Estimated by a model fitted to DFT

beta-Ga2O3 [C2/m], Mn on Ga's site next to interstitial C; estimated HSE06; binding energy of the complex (Mn_Ga′ + Cᵢ• ⇌ (Mn_Ga–Cᵢ)×, positive if bound): 0.85 eV
monoclinic HfO₂ [No. 14], nearest-neighbor Lu_Hf–Be_Hf pair; estimated HSE06; binding energy of the complex (Be_Hf× + Lu_Hf′ ⇌ (Be_Hf–Lu_Hf)′, positive if bound): 0.8 eV
m-ZrO₂, nearest-neighbor Lu_Zr–Li_Zr pair; ML-predicted HSE06; binding energy of the complex (Fermi level at the conduction band minimum, positive if bound): -0.41 eV
zinc blende gallium monoarsenide [F-43m, No. 216], pair made of bromine incorporated on the arsenic sublattice and yttrium incorporated on the gallium sublattice; ML-estimated HSE06; binding energy of the complex (neutral pair from neutral constituents, positive if bound): 0.44 eV
4H-SiC [No. 186], nearest-neighbor N_Si–Al_Si pair; surrogate HSE06; binding energy of the complex (Al_Si′ + N_Si× ⇌ (Al_Si–N_Si)′, positive if bound): 0.28 eV